# Machine-learning estimates (not simulated directly)

RbDy(CO3)2 (C2/c), (001) surface, from the bulk band edges | ML-r2SCAN (remark: 4f levels left out) | IP: 6.8 eV
Ca4SrF10 (I4/m), (121) surface, from the bulk band edges | ML-r2SCAN | IP: 8.5 eV